Ag3AlP2 in P63/mmc, (0001) facet / ML-r2SCAN+rVV10 / work function 4.23 eV
crystalline V3NbC4 on top of amorphous Al2O3 / ML-r2SCAN meta-GGA (remark: a learned potential made the glass) / unrelaxed work of separation 0.90 J/m²